Surrogate-model predictions

compound; symmetry; case; method; remark; result
bixbyite In2O3; Ia-3; Se on O's site next to Ti on In's site; ML-predicted HSE06; -; binding energy (positive if they attract) (Fermi level at mid-gap) 0.11 eV
4H-SiC; P63mc; Ni on C's site next to interstitial vanadium (V, which isn't a vacancy); ML-estimated HSE06; shallow levels aren't counted; transition level above valence band (+1/0) 1.8 eV
C; Fd-3m; copper in an interstitial position adjacent to vanadium in an interstitial position; ML-HSE06; -; binding energy (positive if they attract) (Fermi level at mid-gap) 1.43 eV
2H-MoS2; P63/mmc; As on Mo's site next to Ta on Mo's site; surrogate HSE06; shallow levels aren't counted; transition level above valence band (0/-1) 0.39 eV